Machine-learning estimates, not calculations

MnAl (001) (P4/mmm)/LaSeF (101̄2) (P6₃/mmc) interface / surrogate r2SCAN+rVV10 (remark: this method failed a lab check: work of separation) / work of separation: 1.28 J/m²
Pm-3m HoTl(111) on P-4m2 InGaSb2(100) [zincblende (110)] / surrogate r2SCAN+rVV10 (remark: this method failed a lab check: work of separation) / work of separation: 1.68 J/m²
HfW₂ (100) (Fd3̄m)/BaO (100) (Fm3̄m) interface / surrogate r2SCAN+rVV10 (remark: this method failed a lab check: work of separation) / work of separation: 1.95 J/m²
ZrB₂ (0001) (P6/mmm)/NaBr (110) (Fm3̄m) interface / surrogate r2SCAN+rVV10 (remark: this method failed a lab check: work of separation) / work of separation: 0.8 J/m²
R-3m RbSmO2(10-14) on P-3m1 La2O2S(0001) / surrogate r2SCAN+rVV10 / work of separation: 0.84 J/m²
Co₂Al₉ (011) (P2₁/c)/YP (100) (Fm3̄m) interface / surrogate r2SCAN+rVV10 / work of separation: 1.41 J/m²
TbZn (110) (Pm3̄m)/InTaO₄ (010) (P2/c) interface / surrogate r2SCAN+rVV10 (remark: this method failed a lab check: work of separation) / work of separation: 2.32 J/m²
film of CuAu (101) on LiYF₄ (101) / surrogate r2SCAN+rVV10 (remark: this method failed a lab check: a work of adhesion's change between two substrates) / work of separation: 0.49 J/m²
PdTe (101̄0) (P6₃/mmc)/RuS₂ (100) (Pa3̄) interface / surrogate r2SCAN+rVV10 (remark: this method failed a lab check: work of separation) / work of separation: 1.04 J/m²
NbAs (001) (I4₁md)/Nb₃Sn (110) (Pm3̄n) interface / surrogate r2SCAN+rVV10 / work of separation: 4.72 J/m²
Ni₃Ge (110) (Pm3̄m)/Li (111) (Im3̄m) interface / surrogate r2SCAN+rVV10 / work of separation: 2.75 J/m²
ZrNi₃ (0001) (P6₃/mmc)/InSe (0001) (R3m) interface / surrogate r2SCAN+rVV10 (remark: this method failed a lab check: work of separation) / work of separation: 1.31 J/m²
ZrN (100) (Fm3̄m)/La (0001) (P6₃/mmc) interface / surrogate r2SCAN+rVV10 / work of separation: 2.05 J/m²
film of Y (0001) on BeAl₂O₄ (101) / surrogate r2SCAN+rVV10 (remark: this method failed a lab check: a work of adhesion's change between two substrates) / work of separation: 2.16 J/m²
R-3m PtCoO2(0001) on Fddd TiGe2(001) / surrogate r2SCAN+rVV10 / work of separation: 5.88 J/m²
LiGa (111) (Fd3̄m)/LaNi₂ (111) (Fd3̄m) interface / surrogate r2SCAN+rVV10 / work of separation: 1.92 J/m²
P4/mmm CoPt(100) on I41/amd TiO2(101) / surrogate r2SCAN+rVV10 (remark: this method failed a lab check: work of separation) / work of separation: 1.51 J/m²
ScNi₂ (111) (Fd3̄m)/InAs (111)A (F4̄3m) interface / surrogate r2SCAN+rVV10 (remark: this method failed a lab check: work of separation) / work of separation: 2.44 J/m²
Fd-3m LaRh2(111) on P63/mmc Be(0001) / surrogate r2SCAN+rVV10 / work of separation: 2.85 J/m²
film of Sr (111) on NiGe (011) / surrogate r2SCAN+rVV10 (remark: this method has passed no lab check, and failed one on pairs that react) / work of separation: 2.04 J/m²
MgPd (110) (Pm3̄m)/SiTe₂ (0001) (P3̄m1) interface / surrogate r2SCAN+rVV10 / work of separation: 1.5 J/m²
Im-3m Li(110) on Pm-3m HoRh(100) / surrogate r2SCAN+rVV10 / work of separation: 2.35 J/m²
Ag (111) (Fm3̄m)/TaSi₂ (101̄1) (P6₄22) interface / surrogate r2SCAN+rVV10 / work of separation: 2.25 J/m²
Pt₂Si₃ (101̄0) (P6₃/mmc)/LaCuOSe (102) (P4/nmm) interface / surrogate r2SCAN+rVV10 (remark: this method failed a lab check: work of separation) / work of separation: 1.37 J/m²
Pm-3n V3Si(100) on Fm-3m Li2S(111) / surrogate r2SCAN+rVV10 (remark: this method failed a lab check: work of separation) / work of separation: 1.01 J/m²
Nb (100) (Im3̄m)/ZnV₂O₆ (101̄) (C2/m) interface / surrogate r2SCAN+rVV10 (remark: this method failed a lab check: work of separation) / work of separation: 3.29 J/m²
Mg (101̄0) (P6₃/mmc)/Ti₄O₅ (101) (I4/m) interface / surrogate r2SCAN+rVV10 / work of separation: 2.06 J/m²
La₄Ti₃O₁₂ (0001) (R3̄)/GaS (0001) (P6₃/mmc) interface / surrogate r2SCAN+rVV10 / work of separation: 0.36 J/m²
NbIr₃ (110) (Pm3̄m)/DyCl₃ (010) (Cmcm) interface / surrogate r2SCAN+rVV10 (remark: this method failed a lab check: work of separation) / work of separation: 1.05 J/m²
CoSn (101̄0) (P6/mmm)/Pb (111) (Fm3̄m) interface / surrogate r2SCAN+rVV10 / work of separation: 1.73 J/m²
Cu₆Sn₅ (001) (C2/c)/TlCl (110) (Pm3̄m) interface / surrogate r2SCAN+rVV10 (remark: this method failed a lab check: work of separation) / work of separation: 0.75 J/m²
NbP (001) (I4₁md)/ZrB₁₂ (100) (Fm3̄m) interface / surrogate r2SCAN+rVV10 / work of separation: 4.14 J/m²